NbO(VO4) (Pnma) / ML-r²SCAN / elastic constant C44 48 GPa
PtCuZn3Au2 (P63/mmc) / ML-r²SCAN / elastic constant C44 27 GPa
Ba3LaNiGe3Br4 (Cmc21) / ML-r²SCAN / elastic constant C44 15 GPa
tetragonal Ag3GeS4 (I-42m, tetragonal) / ML-r²SCAN / elastic constant C44 16 GPa